Machine-learning estimates, not calculations

Crystal; Theory; Remark; Work of separation [J/m²]
film of bct In (001) on cubic PbS (100); surrogate r2SCAN+rVV10; this method failed a lab check: work of separation; 0.56
Pm-3m TmAu(110) on F-43m LiZnN(110); surrogate r2SCAN+rVV10; this method failed a lab check: work of separation; 2.66
film of orthorhombic HfSi (001) on tetragonal TiAl (110); surrogate r2SCAN+rVV10; -; 2.64
Pnma NiGe(001) on Fm-3m LiCl(100); surrogate r2SCAN+rVV10; this method failed a lab check: work of separation; 0.3